Estimates for ideal, clean interfaces

ML-r²SCAN+rVV10 gives orthorhombic bismuth metasilicate (110) deposited on cubic calcium sulfide (100) a work of separation per unit area of 0.87 J m-2.